SnF3(100) with a Ta2GaC(0001) overlayer
functional: ML-r2SCAN+rVV10
remark: this method failed a lab check
work of separation: 2.2 J/m²

TiN(001)/KBr(110) interface
functional: ML-r2SCAN+rVV10 with HSE06 band edges
electron barrier: 1.3 eV